Values estimated by a neural network for possibly hypothetical materials.

- amorphous silicon yttrium strontium oxide (Y/(Si+Y+Sr) = 0.25, Sr/(Si+Y+Sr) = 0.18): an ML model of a learned potential specific mass 3.5 g cm⁻³
- Ru2CrSi [Fm-3m], chromium vacancy defect, at the chemical potential limit most favorable to the defect: ML-r2SCAN+rVV10 with HSE06 band edges (remark: further charges may be stable) defect formation energy at mid-gap 1.3 eV
- (201) CaMgGa2Co2O8 surface [P2_1], from the bulk band edges: ML-DFT (r2SCAN) VBM depth below vacuum 6.0 eV
- Cu2CoIrO5 [C2/m]: ML-r2SCAN+U (remark: without LO-TO splitting) top zone-centre optical mode 679 cm⁻¹
- AlAs0.1875P0.8125/GaAs0.4375P0.5625 on GaP(110): ML-HSE06 + SOC (remark: this method failed a lab check) valence-band offset (AlAs0.1875P0.8125 minus GaAs0.4375P0.5625) -0.8 eV
- Ti2CrNi [P4/mmm]: ML-DFT (r2SCAN) plasma frequency ωp 4.4 eV
- BaIn2Ge6As2 [R-3m]: ML-DFT (r2SCAN) shear modulus 39 GPa
- Fm-3m Li3Sb(110) on Ama2 Sr2SnS4(100), fit 2: ML-r2SCAN+rVV10 with HSE06 band edges valence-band offset (Li3Sb minus Sr2SnS4) 2.8 eV
- Lu2W2O7 [Pmna]: ML-HSE06, on the structure from r2SCAN+U ion-clamped dielectric constant 5.8
- MnRu5Al6 [Cmmm]: ML-DFT (r2SCAN) plasma frequency ωp 4.2 eV
- Ba5P8 [C2/m]: ML-DFT (r2SCAN) shear modulus 25 GPa
- Ce3PdAl3Si2 [P-62m]: ML-DFT (PBEsol) ρ(300 K) 95 micro-ohm cm
- BaSr2In6O12 [P1]: ML-r2SCANh ion-clamped dielectric constant 4.0
- (10-12) Sc2HfN3 surface [P-3m1]: an ML model of the study of adsorption in HSE06+D4 (starting from r2SCAN's structures) hydrogen adsorption energy E_ads at the HSE06-D4 level -0.3 eV
- MgTaO3 [I-4m2]: ML-DFT (r2SCAN) B0 186 GPa
- Tl3ScSb2S6 [C2/m]: ML-r2SCAN and r2SCAN+rVV10 ion-clamped dielectric constant 12
- a-Si0.097C0.903:H (38 at.% H, 1.590 g/cm3): ML-r2SCAN+rVV10 (remark: a learned potential made the glass) Young's modulus 64 GPa
- Ba28Ca10Ga4Fe7 [C2/c]: ML-DFT (r2SCAN) plasma frequency ωp 0.9 eV
- Cd2SeTe (001) with a TaV2 overlayer: ML-DFT (r2SCAN) interface energy per unit area 0.3 J m⁻²
- a-Pd–Si–N (20 at.% Pd, 72 at.% Si and 8 at.% N): ML-DFT (r2SCAN) (remark: a learned potential made the glass; the modulus is about 15% above a fully relaxed glass's) Young's modulus 99 GPa
- (20-1) Pd5AgZn3In surface [C2/m]: ML-DFT (r2SCAN) γ_surf 1.3 J m⁻²
- cubic YMg (100) contact to orthorhombic RuSb2 (110), coincidence cell 2: ML-r2SCAN+rVV10 with HSE06 band edges (remark: this method failed a lab check) φBn 0.0 eV
- amorphous Bi55Nb28Al17 oxide: ML-r2SCAN+rVV10 (remark: a learned potential made the glass) Young's modulus 61 GPa
- junction between Si1−xGex (x = 0.90625) and AlxGa1−xAs (x = 0.9375) (substrate: AlAs0.9375P0.0625(110)): ML-HSE06 + SOC (remark: this method failed a lab check) valence-band offset (Si0.09375Ge0.90625 minus Al0.9375Ga0.0625As) 1.2 eV
- Sr12Cd2ZrSb8Te4 [P2]: ML-HSEsol estimated E_gap 1.2 eV
- amorphous silicon tantalum hafnium oxide (Ta/(Si+Ta+Hf) = 0.37, Hf/(Si+Ta+Hf) = 0.17): ML-r2SCAN+rVV10 (remark: a learned potential made the glass) gravimetric density 5.3 g cm⁻³
- C14H10Cl4 [P21]: ML-r2SCAN+rVV10 hole effective mass 6 m0
- (100) SrCo(SeO3)2 surface [C2/c], from the bulk band edges: ML-DFT (r2SCAN) VBM depth below vacuum 6.1 eV
- (110) La4N2Te3 surface [Pnma], from the bulk band edges: ML-hybrid DFT (HSE06) VBM depth below vacuum 4.8 eV
- amorphous Pr0.9Ta0.1O0.97N0.42 on 4H-SiC: ML-r2SCAN with hybrid band edges (remark: a learned potential made the glass; this method failed a lab check; 4f levels left out) conduction band offset (CBO, Pr0.9Ta0.1O0.97N0.42 minus 4H-SiC) -0.3 eV
- a-Zr–Co–P (47 at.% Zr, 37 at.% Co and 16 at.% P): ML-DFT (r2SCAN) (remark: a learned potential made the glass) gravimetric density 7.1 g cm⁻³
- monolayer GaS on TaN(100): ML-r2SCAN+rVV10 unrelaxed interfacial cleavage energy 2.1 J m⁻²